# Surrogate-model predictions for known or invented materials (not simulated directly)

compound & symmetry & functional & optical reflectivity R at 550 nm [%] \\
\hline
Y4AuAlO & Cmcm & ML-r2SCAN & 52.1 \\